Surrogate-model predictions

formula, theory, work of separation [J/m²]
Pm-3m BaNbO3(111)/P63/mmc NiSb(10-10) interface, ML-estimated r2SCAN+rVV10, 1.94
P63/mmc Dy(10-10)/Cmcm FeAl6(001) interface, ML-estimated r2SCAN+rVV10, 2.94